{"formula": "AgAl2O(BO3)2", "sg": "C2", "xc": "ML-r²SCAN", "predicted least direct gap slope with log volume [eV]": -0.80}
{"formula": "AlGaAs2(001) covered by Mo3P", "xc": "ML-r2SCAN with HSE06 band edges", "remark": "this method failed a lab check", "hole barrier [eV]": 0.77}
{"formula": "AuScGeSe3", "sg": "Pnma", "xc": "ML-r2SCAN+rVV10 shifted to the HSE06 gap", "onset of direct absorption at 1 per μm [eV]": 1.36}
{"formula": "Ba13Ga2", "sg": "P-1", "xc": "ML-r²SCAN", "elastic constant (C12) [GPa]": 4}